compound; symmetry; case; method; remark; result
GeRuSe; Pmn21; -; ML-r2SCAN; -; static dielectric constant 31
(010) SrAl₄S₇ surface; Pmn2₁, orthorhombic; -; ML-r2SCAN; -; E_surf 0.6 J/m^2
stack of two Mg₂PTe₂ monolayers; -; -; ML-r²SCAN+rVV10; this method failed a lab check; ideal work of separation 0.27 J/m^2
Ba₂InAsO₆; Fm3̄m, cubic; -; ML-r2SCAN; -; electronic contribution to the dielectric constant from r2SCAN 4.6
Na(111)/BaO₂(110) interface, coincidence cell 2; -; -; ML-r²SCAN+rVV10; this method failed a lab check; work of separation W_sep 0.8 J/m^2
β-Ga₁.₂₅Al₀.₇₅O₃/β-Ga₀.₇₅Al₁.₂₅O₃ interface, strained to β-Ga₂O₃ (001); -; -; an ML model of a dielectric-dependent hybrid + spin-orbit coupling; this method failed a lab check; conduction-band edge of β-Al₁.₂₅Ga₀.₇₅O₃ above that of β-Al₀.₇₅Ga₁.₂₅O₃ 0.5 eV
BaY₄Si₅O₁₇; P2₁/m, monoclinic; substitutional Mg on the Y site; ML-HSE06; further charges may be stable; (0/−) charge transition level above the VBM 0.9 eV
In₂AsP(001) covered by LuSi; -; -; ML-r²SCAN with HSE06 band edges; this method failed a lab check; electron injection barrier -0.2 eV